Machine-learning estimates for possibly hypothetical materials

Within ML-r2SCAN, InZn2LiTe4 in F-43m is found to have an ε_elec from r2SCAN of 7.28.
Nb3TeCl7 (2L) was studied in ML-r2SCAN+rVV10 (remark: this method failed a lab check), where its ideal work of separation equals 0.235 J/m2.
Within ML-HSE06, non-crystalline silicon scandium yttrium oxynitride (Si0.64Sc0.23Y0.13O1.257N0.375) (remark: a learned potential made the glass) is found to have an estimated E_gap (incl. tail states) of 4.54 eV.
Within ML-r2SCAN, WSrON2 in Pc is found to have a mean κ_lat at 300 K with no phonon–isotope scattering (r2SCAN phonon BTE) of 5.8 W/(m·K).
zinc thiogallate (ZnGa2S4) in P-1 was studied in ML-r2SCAN, where its bulk elastic modulus equals 44.3 GPa.
Pu2CuLiO2Se2 in P-4m2 was studied in ML-r2SCAN, where its average electron effective mass equals 6.4 mₑ.
Within ML-HSE06, AcCeRb2Te4 in P2/m is found to have a formation energy from the elements of -1.69 eV atom⁻¹.
Within ML-r2SCAN+D4, the (100) face of hafnium monosulfide (HfS) in Fm-3m is found to have a surface energy of 0.57 J/m2.
Within an ML model of a dielectric-dependent hybrid with spin–orbit coupling, Na0.5K0.5NbO3/Y0.5La0.5ScO3 on a (001) LaInO3 substrate (remark: this method failed a lab check) is found to have a ΔE_v (K0.5Na0.5NbO3 relative to La0.5Y0.5ScO3) of 0.34 eV.
Ba2Sr6In9Ag4Ge3Pt4 in P3m1 was studied in ML-r2SCAN, where its estimated band gap E_g equals 0.00 eV.
Within ML-PBEsol, the Al2Ru (110) surface in Cmce is found to have a surface energy of 2.08 J/m2.
Within ML-r2SCAN+rVV10, In3CdAsSe4 in P1 is found to have a bulk elastic modulus of 34.9 GPa.
the Nb3V2C4 (40-1) surface in C2/m was studied in an ML model of the study of adsorption in HSE06 (starting from r2SCAN's structures), where its OH adsorption energy (HSE06) equals -1.06 eV.
Cd3Mg2S5 in I-4m2 was studied in ML-r2SCAN (remark: without LO-TO splitting), where its highest Γ-point phonon frequency equals 361 cm⁻¹.
MoSe2 monolayer/Pd (100) was studied in ML-r2SCAN+rVV10, where its ideal work of separation (unrelaxed) equals 1.46 J/m2.
An isolated Mo impurity in silver (Ag) in P63/mmc was studied in ML-r2SCAN, where its dissolution energy from the elemental solute equals 2.62 eV.
Within ML-r2SCAN+rVV10, Cu2GeSeS2 in Cmc21 is found to have a formation energy from the elements of -0.35 eV atom⁻¹.
Cu10Cd5Mn2Ge3S20 in Pc was studied in ML-r2SCAN, where its static dielectric constant ε_0 equals 10.4.
Within ML-r2SCAN+rVV10 with HSE06 band edges, tetragonal MoSi2 (101) on top of tetragonal Bi2OS2 (001) (remark: this method failed a lab check) is found to have an n-type SBH of -0.36 eV.
InAs (001) with a ScPd2Ga overlayer was studied in ML-r2SCAN, where its interfacial energy equals 0.34 J/m2.
Ga2K2Sb2O in C2/m was studied in ML-r2SCAN+rVV10 (remark: without LO-TO splitting), where its highest Γ-point phonon frequency equals 645 cm⁻¹.
Within ML-r2SCAN with HSE06 band edges, Zr5Ge3 on AlGaN2(0001) (remark: this method failed a lab check) is found to have an n-type SBH of 0.90 eV.
Within ML-RPBE, the Ir3TiO8 (001) surface in Immm is found to have an E_ad of O using RPBE of 1.53 eV.
AlFeAg7Au7 in Amm2 was studied in ML-r2SCAN, where its plasma frequency equals 5.05 eV.
Within ML-r2SCAN, IrTa8 in I4/mmm is found to have an estimated band gap E_g of 0.00 eV.
Within ML-r2SCAN, HgBe7Te4S3 in R3m is found to have a rigidity modulus of 40.0 GPa.
La2NiCd3O9 in P3c1 was studied in ML-r2SCAN, where its static dielectric constant ε_0 equals 26.9.
thallium(III) selenide (Tl2Se3) in Cc was studied in ML-r2SCAN, where its ε_elec from r2SCAN equals 11.6.
Within ML-r2SCAN+U, ZnAg2O2 in R-3m (remark: without LO-TO splitting) is found to have a highest Γ-point phonon frequency of 493 cm⁻¹.
bilayer PdSSe2 was studied in ML-r2SCAN+rVV10 (remark: this method failed a lab check), where its ideal work of separation equals 0.394 J/m2.
Within ML-r2SCAN+U, AlReSe4B in P21/c is found to have a rigidity modulus of 21.8 GPa.
The (210) face of strontium sulfite (SrSO3) in Pnma was studied in ML-r2SCAN, where its surface energy equals 0.42 J/m2.